These calculated values have been blurred a little, so none is exact

Formula & Space group & System & Functional & Remark & Result \\
\hline
BN & P63/mmc & Pd_int(0), hexagonal & approximate r2SCAN & - & migration barrier (within the (0 0 1) plane) 0.17 eV \\
theta-Al2O3 & C2/m & Ga_Al-N_O complex & approximate HSE06 & - & neutral binding energy 0.53 eV \\
LiTaO3 & R3c & diffusing Ag interstitials in charge state +2, rhombohedral, unpaired electrons: 1 & approximate r2SCAN & - & migration energy (within the (0 0 1) plane) 1.99 eV \\
bixbyite In2O3 & - & Ga substituting for In paired with a single F interstitial at nearest-neighbour distance & approximate HSE06 & Ga_In–F_i(+1) can rearrange into a lower defect; Ga_In–F_i(+1) is lower with its parts further apart; Ga_In–F_i can rearrange into a lower defect & transition level above valence band (+1/0) -0.02 eV \\
4H-SiC & P63mc & Ga on Si's site next to Mg on Si's site & approximate HSE06 & - & location of ε(0/-1) above the valence band edge 0.69 eV \\
alpha-quartz SiO2 & - & zirconium on the silicon site paired with zirconium replacing a silicon atom & approximate HSE06 & - & binding energy (positive if they attract) (Fermi level at the conduction band's bottom) -0.1 eV \\
Si-I & - & nearest-neighbour pair of Au substituting for Si and substitutional Sb on the Si site & approximate HSE06 & - & complex binding energy with E_F at mid-gap 0.65 eV \\
2H-MoS2 & P63/mmc & single C atom replacing S next to a vacancy on the S sublattice & approximate HSE06 & - & pair binding energy for a Fermi level at the conduction band's bottom 0.59 eV \\
HfZrO4 & Pc & Ta-on-Hf substitution directly beside Sr occupying one Hf site, an ordered alloy & approximate HSE06 & some electrons of Sr_Hf–Ta_Hf(-5) may be the host's own; Sr_Hf–Ta_Hf(-5) may not be converged & -3/-5 thermodynamic level (from VBM) 5.43 eV \\
monoclinic HfO2 & - & nearest-neighbor pair of substitutional tin on the hafnium sublattice and a Sc_Hf substitution & approximate HSE06 & - & position of the -1/-3 level above the VBM 4.64 eV \\
diamond & - & nearest-neighbor pair of a C interstitial and substitutional As on the C sublattice & approximate HSE06 & - & energy released by the reaction As_C(+1) + C_i(+1) → As_C–C_i(+2) 0.24 eV \\
monoclinic ZrO2 & - & Ga atom occupying a Zr site paired with Nb replacing a Zr atom & approximate HSE06 & - & charge-conserving binding energy for Ga_Zr(-1) + Nb_Zr(0) → Ga_Zr–Nb_Zr(-1) 0.36 eV \\
hafnon (HfSiO4) & - & nearest-neighbor pair of a Si vacancy and Ti on the Hf site & approximate HSE06 & the host may rearrange around Ti_Hf–v_Si(+1); a lower state of Ti_Hf–v_Si(+1) may be missing; Ti_Hf–v_Si can rearrange into a lower defect; v_Si(0) can rearrange into a lower defect; v_Si can rearrange into a lower defect & fixed-charge binding energy (q = +1) 3.21 eV \\
beta-Si3N4 & - & Mg on Si's site next to Si on N's site & approximate HSE06 & - & transition level above valence band (0/-1) 3.06 eV \\
zinc-blende GaAs & - & N substituting for As in the first coordination shell of substitutional Ga on the As site & approximate HSE06 & - & binding energy when E_F lies at the conduction band's bottom 0.61 eV \\
rhombohedral LaAlO3 & - & nearest-neighbour pair of the Ca-on-La substitution and one Si atom in place of a host Al atom & approximate HSE06 & - & charge-neutral pair binding energy 4.94 eV \\
wurtzite ZnO & P63mc & Li_i interstitial beside substitutional Ag on the Zn sublattice & approximate HSE06 & - & neutral binding energy 2.08 eV \\
anatase TiO2 & I41/amd & nearest-neighbour configuration of F substituting for O and substitutional F on the O site & approximate HSE06 & - & Fermi-level-dependent binding energy at the host's own trapped hole's level -0.04 eV \\
wurtzite GaN & - & F on N's site next to Sn on Ga's site & approximate HSE06 & - & position of the +3/+1 level above the VBM 1.18 eV \\
SnO2 & - & interstitial Co carrying total charge +2, rutile, unpaired electrons: 3 & approximate r2SCAN & - & migration barrier (along [0 0 1]) 0.18 eV \\
InGaZnO4 & P2/m & nearest-neighbour pair of one N atom in place of a host O atom and substitutional W on the In site, an ordered alloy & approximate HSE06 & N_O–W_In(+5) is lower with its parts further apart; the host may rearrange around N_O–W_In(+5); N_O–W_In(+5) may not be converged; the host may rearrange around N_O(+2); W_In(+3) may not be converged & energy gain upon N_O(+2) + W_In(+3) → N_O–W_In(+5) -0.68 eV \\
cubic Sc2O3 & Ia-3 & vacancy of O next to a vacancy of Sc & approximate HSE06 & - & binding energy for all-neutral constituents 6.31 eV \\
periclase (MgO) & - & one B atom in place of a host Mg atom paired with F substituting for O at nearest-neighbour distance & approximate HSE06 & B_Mg–F_O can rearrange into a lower defect & +1/0 level below the conduction band minimum 0.74 eV \\
zinc-blende ZnS & F-43m & Ag on Zn's site & approximate HSE06 & - & energy of the +1/0 transition above the valence band top -0.01 eV \\